Estimated by a model fitted to DFT

- zinc-blende ZnS, Cu-on-Zn substitution next to substitutional C on the S site: ML-HSE06 (remark: shallow levels aren't counted) (+1/0) level measured from the valence band maximum 1 eV
- silicon, Co atom at an interstitial site beside a S_Si substitution: ML-predicted HSE06 (remark: shallow levels aren't counted) ε(+1/0) above the valence band maximum 1.01 eV
- InGaZnO4 in P2/m, B on Ga's site next to interstitial O, an ordered alloy: surrogate HSE06 (remark: shallow levels aren't counted) transition level for +1/0 relative to the VBM 1.01 eV
- monoclinic HfO2, single As atom replacing O and a single Be interstitial on neighbouring sites: estimated HSE06 (remark: shallow levels aren't counted) thermodynamic charge transition level (+7/+5) from the valence band 1.35 eV